Q: What does ML-HSE06+SOC give for In0.5Ga0.5As0.875Sb0.125/In0.4375Ga0.5625As0.5Sb0.5, strained to InP (001) (remark: this method failed a lab check)?
A: The electron barrier from the first layer into the second is 0.29 eV.